Predictions of a model fitted to DFT for materials that may not exist (not simulated directly):

At the ML-r²SCAN+rVV10 level, monolayer MoSSe (S side down)/molybdenum(110) shows an ideal work of separation (unrelaxed) of 1.95 J m-2.